Surrogate-model predictions

tetragonal Sn(101) on top of orthorhombic Cu₂GeTe₃(010); ML-estimated r2SCAN+rVV10; separation work 0.58 J m⁻²
γ′-Cu₃Al(100) on top of tetragonal Ca₄As₂O(101); ML-estimated r2SCAN+rVV10 (remark: this method failed a lab check: work of separation); separation work 1.34 J m⁻²